| Formula | Space group | Functional | Formation energy from the elements [eV/atom] |
|---|---|---|---|
| Rh4Ga3Sn | P4/mmm | ML-GGA-PBEsol | -0.59 |
| Ca8As5Br | I-4, No. 82 | ML-r2SCAN+rVV10 | -1.52 |
| Ga4Mg4Sc3 | Immm, No. 71 | ML-r²SCAN | -0.39 |
| Al4Zr4SiCO2 | Pnc2, No. 30 | ML-GGA-PBEsol | -1.30 |